Approximate values: calculated results with some random noise added.

For diffusion of the Cr<sub>Ni</sub>-V<sub>Ni</sub> complex in Ni (Fm-3m, no. 225, fcc), approximate r2SCAN gives the vacancy formation energy as 1.33 eV.
As for S on C's site next to Ti on Si's site in 4H-SiC (P63mc), the lowest energy found relative to the nearest pair (charge +2, 3.61 Å apart) with approximate r2SCAN comes out at 0.65 eV.
Approximate r2SCAN+rVV10 with HSE06 band edges puts the valence offset (film less substrate) for the hexagonal MoSe<sub>2</sub>(0001)/palmierite-type Ba<sub>3</sub>P<sub>2</sub>O<sub>8</sub>(0001) heterojunction at about 0.56 eV.
Question: For tetragonal CuAl<sub>2</sub>(101) deposited on stannite Cu<sub>2</sub>CdSnTe<sub>4</sub>(103) (remark: this method failed a lab check: a barrier's change between two metals on one substrate), what is the hole barrier in approximate r2SCAN+rVV10 with HSE06 band edges? Answer: about 0.3 eV.
Modelling a ZrS<sub>3</sub>/Sb<sub>2</sub>Te<sub>2</sub>Se heterobilayer (remark: this method failed a lab check: barrier for holes) with approximate r2SCAN+rVV10 with HSE06 band edges, one finds that the hole barrier from the lower sheet into the upper is about 1.1 eV.
Method: approximate r2SCAN (Ansatz, on a learned potential's structure, coarse mesh); property: segregation energy per defect; structure: a Σ3(112) grain boundary in W with C in hole 1, in a 2-fold cell; value: -1.8 eV.
Based on approximate HSE06, the segregation energy (from the interior of Si0.75Ge0.25) for interfacial Br_i in Si<sub>0.75</sub>Ge<sub>0.25</sub>/Si(110) (1.19×10¹⁴ atoms/cm²) (remark: another sort of site lies lower; the alloy is an ordered stand-in) is estimated at about -0.06 eV.
The approximate HSE06 metastable transition level below conduction band (+1/0) for hafnium-site tin neighboring oxygen-site carbon in monoclinic HfO<sub>2</sub> (P2<sub>1</sub>/c, no. 14) is about 2.83 eV.
Using approximate HSE06, we find that the binding energy (positive if they attract) (between neutral defects) for an interstitial lithium atom neighboring zinc-site sodium in wurtzite ZnO (remark: a level of Na_Zn may be missing) is about 3.27 eV.
The approximate r2SCAN result for the binding energy (positive if they attract) (Nb_W(-1) + O_Se(0) → Nb_W–O_Se(-1)) of Nb on W's site next to O on Se's site in 2H-WSe2 (P63/mmc) is 0.00 eV.
In the approximate r2SCAN description of Tl substituting for Ge or Si at the Si/Si<sub>0.75</sub>Ge<sub>0.25</sub>(001) interface (0.83×10¹⁴ atoms/cm²) (remark: the alloy is an ordered stand-in), the segregation energy (from the interior of Si) is -0.06 eV.
Density functional theory with approximate HSE06 puts the energy relative to the main interface site (in place of As, in the interior of Al0.25Ga0.75As) for Te in place of As at the interface of Al0.25Ga0.75As on GaAs(001) (1.56×10¹⁴ per cm²) at 0.04 eV.
System: the cubic CdSe(110)/cubic BaSnO<sub>3</sub>(100) heterojunction; functional: approximate r2SCAN+rVV10 with HSE06 band edges; conduction offset (film less substrate): 0.66 eV.
The approximate HSE06 prediction for the binding energy (positive if they attract) (between neutral defects) of an interstitial hydrogen atom neighboring nitrogen-site oxygen in beta-Si<sub>3</sub>N<sub>4</sub> (remark: the host may rearrange around O_N–H_i(0); the host may rearrange around O_N(0)) is 3.75 eV.
